Zn6PdO8 [Fm-3m, #225] by ML-r2SCAN → m_h* 1.54 m₀
MgAl2TeO6 [C2/c] by ML-r2SCAN → m_h* 3.7 m₀